* O$_{6}$Sr$_{2}$TiZr (P2$_{1}$/c, no. 14): ML-DFT-r2SCAN atomic volume 12.9 Å³ per atom
* O$_{6}$W$_{2}$Zn (P4$_{2}$/mnm, no. 136): ML-DFT-r2SCAN atomic volume 11.1 Å³ per atom
* Cl$_{2}$FNb$_{2}$O (Fmmm, no. 69): ML-DFT-r2SCAN atomic volume 18.7 Å³ per atom
* F$_{6}$Mn$_{2}$Sr (I4/mmm, no. 139): ML-r²SCAN+U atomic volume 14.4 Å³ per atom